Machine-learning estimates for real and hypothetical materials (not first-principles results):

Formula, Theory, Remark, Average bond length [Å]
amorphous Ca66Ni16Zr10B8, ML-r²SCAN, a learned potential made the glass, 3.48